orthorhombic LaCa2Au [Cmcm] by ML-DFT (r2SCAN) => ρλ product along the best axis 23.6 ×10⁻¹⁶ Ω m²
orthorhombic Mg2Pd2Ag [Immm] by ML-DFT (r2SCAN) => ρλ product along the best axis 10.0 ×10⁻¹⁶ Ω m²